Calculated results with some random noise added

At the approximate DFT-HSE06 level, a N atom occupying an O lattice site neighboring a Mg atom occupying a Zn lattice site in monoclinic InGaZnO₄ (P2/m) (ordered alloy phase) (remark: Mg_Zn–N_O(+4) has rearranged away from the named sites; Mg_Zn–N_O(+4) may not be converged) shows a transition level above valence band (+4/0) of 0.72 eV.

According to approximate DFT-HSE06, C on Si's site next to interstitial K in α-quartz SiO2 (P3221) has a transition level above valence band (+1/0) of 5.2 eV.

According to approximate DFT-HSE06, Ti on Zr's site next to a vacancy of O in monoclinic ZrO2 (P21/c) has a binding energy (positive if they attract) (Ti_Zr(+1) + v_O(+2) → Ti_Zr–v_O(+3)) of 0.59 eV.

At the approximate DFT-HSE06 level, a N atom occupying an O lattice site neighboring a Ga atom occupying a Ge lattice site in tetragonal GeO₂ (remark: Ga_Ge–N_O(+3) has rearranged away from the named sites; the host may rearrange around N_O(+4)) shows a binding energy (positive if they attract) (Ga_Ge(-1) + N_O(+4) → Ga_Ge–N_O(+3)) of 2.82 eV.